## Ba₂Nb₅O₉(001) grown on BaSnO₃(100), fit 2
ML-r2SCAN+rVV10 results
interface dipole: -1.15 eV

## NaF(100) grown on InPO₄(011)
ML-r2SCAN+rVV10 results
interface dipole: -2.01 eV

## C2/m Ga2O3(100) on P63/mmc InSe(0001)
ML-r2SCAN+rVV10 results
interface dipole: 0.16 eV

## Ca(100) grown on orthorhombic BaTiO₃(100)
ML-r2SCAN+rVV10 results
interface dipole: -1.20 eV

## δ-NbN(100) grown on BeF₂(101̄0)
ML-r2SCAN+rVV10 results
interface dipole: -1.66 eV

## ScPdSb(110) grown on InSb(110)
ML-r2SCAN+rVV10 results
interface dipole: 0.06 eV

## Ca₃Ti₂O₇(100) grown on Ge(111), fit 2
ML-r2SCAN+rVV10 results
interface dipole: -3.12 eV

## Pnma SrHfO3(001) on I41/amd ZrSiO4(100)
ML-r2SCAN+rVV10 results
interface dipole: -1.19 eV

## ZnPdF₆(011̄2) grown on Sr₂SnS₄(010)
ML-r2SCAN+rVV10 results
interface dipole: 2.96 eV

## NdMg₂(100) grown on Ba₂ZnN₂(001)
ML-r2SCAN+rVV10 results
interface dipole: 2.33 eV

## MoP(101̄0) grown on GaSb(100)
ML-r2SCAN+rVV10 results
interface dipole: 0.84 eV

## Ni₂B(101) grown on K₂S₃(100)
ML-r2SCAN+rVV10 results
interface dipole: 0.17 eV

## K₂Se(111) grown on SrV₂O₆(100)
ML-r2SCAN+rVV10 results
interface dipole: -2.86 eV

## I41/amd LuVO4(100) on F-43m InP(110)
ML-r2SCAN+rVV10 results
interface dipole: -0.10 eV

## P3121 Se(10-10) on P4/nmm NdOBr(001)
ML-r2SCAN+rVV10 results
interface dipole: 0.00 eV

## ZnIn₂Se₄(100) grown on Ca₂ZnN₂(110)
ML-r2SCAN+rVV10 results
interface dipole: 1.53 eV

## YB₁₂(100) grown on CuInTe₂(110)
ML-r2SCAN+rVV10 results
interface dipole: 0.34 eV

## KMgF₃(110) grown on AlSb(110)
ML-r2SCAN+rVV10 results
interface dipole: -1.34 eV

## NaCl(100) grown on Ca₂SiO₄(100)
ML-r2SCAN+rVV10 results
interface dipole: 1.30 eV

## RbSmS₂(101̄4) grown on AlSb(110)
ML-r2SCAN+rVV10 results
interface dipole: -1.62 eV

## BaO₂(001) grown on NaCl(110), fit 3
ML-r2SCAN+rVV10 results
interface dipole: -0.32 eV

## I-42d MgGeAs2(001) on Fddd RuAl2(111)
ML-r2SCAN+rVV10 results
interface dipole: 0.50 eV

## Fm-3m PbF2(110) on Fm-3m MgO(100)
ML-r2SCAN+rVV10 results
interface dipole: -0.23 eV

## Fe(110) grown on BaNb₂O₆(010)
ML-r2SCAN+rVV10 results
interface dipole: 1.37 eV

## PdTe₂(0001) grown on MgAl₂C₂(101̄1)
ML-r2SCAN+rVV10 results
interface dipole: 1.27 eV

## Fm-3m Co2FeAl(100) on P4bm Ba2TiSi2O8(100)
ML-r2SCAN+rVV10 results
interface dipole: 1.05 eV

## R-3 MnTiO3(0001) on R-3m GeAs2S4(0001)
ML-r2SCAN+rVV10 results
interface dipole: -0.21 eV

## LiZnP(110) grown on corundum-type In₂S₃(0001)
ML-r2SCAN+rVV10 results
interface dipole: -0.93 eV

## P42/mnm CoGa3(100) on R-3c LaAlO3(11-20)
ML-r2SCAN+rVV10 results
interface dipole: 0.83 eV

## SnTe(100) grown on BaSnO₃(100)
ML-r2SCAN+rVV10 results
interface dipole: 0.43 eV

## P42/nmc ZrO2(100) on Pnma LaRhO3(110)
ML-r2SCAN+rVV10 results
interface dipole: 0.49 eV

## V₂AlC(0001) grown on Ge(100), fit 2
ML-r2SCAN+rVV10 results
interface dipole: 0.46 eV